Output of a DFT surrogate for materials that may not exist (not simulated directly).

[ML-HSE06] orthorhombic Pu₂NiMgO₆ (#65): electronic permittivity = 4.88
[ML-r²SCAN] orthorhombic GaPd₂La₆ (#71): plasma frequency = 1.77 eV
[ML-r²SCAN] a-SiO₂/(Sr,Rb)Ox/a-HfO₂ (Sr:Rb = 50:50 in the interlayer) (remark: a learned potential made the glass; this method failed a lab check; the HfO2 is largely crystalline): threshold shift = -1.732 V
[ML-HSE06 with spin–orbit coupling] Al₀.₃₇₅Ga₀.₆₂₅As₀.₈₁₂₅P₀.₁₈₇₅–ZnS₀.₆₈₇₅Se₀.₀₆₂₅Te₀.₂₅ heterointerface (substrate: GaAs₀.₇₅P₀.₂₅(001)) (remark: this method failed a lab check): electron barrier from the first layer into the second = -0.21 eV
[ML-r²SCAN] cubic GaZr₂Sc (#225): resistivity at 300 K = 68 μΩ cm
[ML-r²SCAN] PdSn₄ on AlSb (001): interface energy = 0.44 J/m²
[ML-r²SCAN] tetragonal ScGeNbO₆ (#102): mean lattice thermal conductivity with one isotope of each element at 300 K by the Boltzmann equation in r2SCAN = 9.2 W/(m K)
[ML-r²SCAN] ZnInBiO4 (P1), neutral In vacancy, In-rich: defect formation energy = 6.67 eV